Estimates for ideal, clean interfaces

formula, method, remark, work of separation [J/m^2]
PdHg(110) [P4/mmm] grown on Ni₃P(101) [I4̄], ML-predicted r2SCAN+rVV10, -, 2.51
SrRuO₃(100) [Pnma] grown on Nd(0001) [P6₃/mmc], ML-predicted r2SCAN+rVV10, -, 3.68
Os(0001) [P6₃/mmc] grown on TlBiTe₂(0001) [R3̄m], ML-predicted r2SCAN+rVV10, this method failed a lab check: work of separation, 0.97
MnIr(112) [P4/mmm] grown on Sb₂Te₃(0001) [R3̄m], ML-predicted r2SCAN+rVV10, this method failed a lab check: work of separation, 1.75
P63/mmc Os(10-11) on P42/mnm CrO2(100), ML-predicted r2SCAN+rVV10, -, 2.41
P-3m1 Mg3Sb2(10-11) on Fm-3m SrS(100), ML-predicted r2SCAN+rVV10, -, 0.74
Hf₃AlN(021) [Cmcm] grown on In₆S₇(001) [P2₁/m], ML-predicted r2SCAN+rVV10, this method failed a lab check: work of separation, 2.5
CuPd(110) on NiSi2(111) (fluorite structure), ML-predicted r2SCAN+rVV10, "this method has passed no lab check, and failed one on pairs that react", 3.5
Im-3m Li(110) on Cmcm CaAg(010), ML-predicted r2SCAN+rVV10, -, 0.95
YbHg(110) [Pm3̄m] grown on CoPt(101) [P4/mmm], ML-predicted r2SCAN+rVV10, -, 2.87
Fm-3m Th(110) on I-42d ZnSnSb2(110), ML-predicted r2SCAN+rVV10, this method failed a lab check: work of separation, 2.32
Im-3m Ir3Ge7(110) on P4/nmm BaZrN2(001), ML-predicted r2SCAN+rVV10, this method failed a lab check: work of separation, 1.23
Ti₃AlC₂(0001) [P6₃/mmc] grown on ZrS₂(0001) [P3̄m1], ML-predicted r2SCAN+rVV10, this method failed a lab check: work of separation, 2.65
WN(0001) [P6̄m2] grown on Co₂MnSn(111) [Fm3̄m], ML-predicted r2SCAN+rVV10, -, 5.87
Pt₂Si(112) [I4/mmm] grown on GaAs(110) [F4̄3m], ML-predicted r2SCAN+rVV10, this method failed a lab check: work of separation, 1.69
Zr(0001) [P6₃/mmc] grown on La₂O₃(0001) [P3̄m1], ML-predicted r2SCAN+rVV10, this method failed a lab check: work of separation, 1.75
Zn(0001) deposited on Sn-terminated Ti₂SnC(0001) (211 MAX structure), ML-predicted r2SCAN+rVV10, "this method has passed no lab check, and failed one on pairs that react", 1.13
Hf(0001) deposited on BN(110) (zinc blende structure), ML-predicted r2SCAN+rVV10, this method failed its lab check, 2.8
BiOF(001) [P4/nmm] grown on SrCuAs(101̄0) [P6₃/mmc], ML-predicted r2SCAN+rVV10, -, 0.58
Zr(0001) deposited on MoN(101̄0) (δ-MoN structure), ML-predicted r2SCAN+rVV10, "this method has passed no lab check, and failed one on pairs that react", 4.18
Pt(001) deposited on V₂O₅(001) (shcherbinaite structure), ML-predicted r2SCAN+rVV10, this method failed a lab check: a work of adhesion's change between two substrates, 0.81
CoGe₂(110) [Cmce] grown on SrAs(101̄0) [P6̄2m], ML-predicted r2SCAN+rVV10, this method failed a lab check: work of separation, 1.72
Ba₂HfS₄(110) [I4/mmm] grown on CuScS₂(112̄0) [P3m1], ML-predicted r2SCAN+rVV10, -, 0.83
I4/mcm Mo2B(001) on Pm-3m KMgF3(110), ML-predicted r2SCAN+rVV10, this method failed a lab check: work of separation, 0.71
AgMg(110) deposited on HfO₂(001) (baddeleyite structure), ML-predicted r2SCAN+rVV10, this method failed a lab check: a work of adhesion's change between two substrates, 1.19
CsCuO(110) [Cmcm] grown on Ca₂ZnN₂(001) [I4/mmm], ML-predicted r2SCAN+rVV10, -, 0.3
Ta₃Al₂C(100) [P4₁32] grown on TiSi₂(010) [Cmcm], ML-predicted r2SCAN+rVV10, -, 4.08
MgB₂(101̄0) [P6/mmm] grown on Mg₂Si(110) [Fm3̄m], ML-predicted r2SCAN+rVV10, this method failed a lab check: work of separation, 2.66
NdZn(100) [Pm3̄m] grown on MoTe₂(0001) [P6₃/mmc], ML-predicted r2SCAN+rVV10, this method failed a lab check: work of separation, 1.28
RuB₂(001) [Pmmn] grown on NbC(100) [Fm3̄m], ML-predicted r2SCAN+rVV10, -, 2.47
R-3m RbLuO2(10-14) on F-43m AlP(111)A, ML-predicted r2SCAN+rVV10, -, 1.18
HfSi(210) [Pnma] grown on Ta₂Te₃(201̄) [C2/m], ML-predicted r2SCAN+rVV10, -, 0.73